Compound  Space group  Method  G [GPa]
Ti5V7Co6Ni18Rh3  C2/m  ML-r2SCAN  98
trigonal In2Ti12Hf21N4O7  P31m  ML-r2SCAN  95
tetragonal PtSe9Ge8  P4/m  ML-PBEsol  19.3
CaIrZnSn  C2/m  ML-r2SCAN  32.7
tetragonal In2Co3Mg  P4/mmm  ML-r2SCAN  64
hexagonal Al6Ir4Sm  P-6m2  ML-r2SCAN  56
tetragonal NiGaCrNbTa8  P4bm  ML-r2SCAN  75
monoclinic TcReDy2Na4O12  Cm  ML-r2SCAN  39.4
La2Mg12In2CoNi2  R-3m  ML-r2SCAN  32.4
AsInO4  I41md  ML-r2SCAN  87
trigonal SiI2  P-3m1  ML-r²SCAN+rVV10  11.8
tetragonal AlCu2Rh4Ge  I4mm  ML-r2SCAN  85
monoclinic CrMgNa2O4  Pc  ML-r²SCAN+U+rVV10  26.6
orthorhombic Ir5Sn4Ga3In2Ca  Amm2  ML-r2SCAN  64
monoclinic NiSr2Si2  P21/m  ML-r2SCAN  25.0
Mo2Sb2O11  R-3m  ML-r²SCAN+U  35.9
Mg2Ag4RhAu2  C2/m  ML-r2SCAN  34.4
FeCo2Cd  P42/mcm  ML-r2SCAN  59
monoclinic Lu6Ge2Se2S  C2/m  ML-r2SCAN  52
orthorhombic Pb6Ir4I2O21  Immm  ML-r²SCAN+rVV10  74
hexagonal Li12Te8Au5  P-62m  ML-r²SCAN+rVV10  14.8
Zr4MnCuSiP4C2  Pm  ML-r2SCAN  90
monoclinic PdTa2Te6  C2/m  ML-r²SCAN+rVV10  17.7
orthorhombic Ta2V3Cr2B4Mo3  Amm2  ML-r2SCAN  175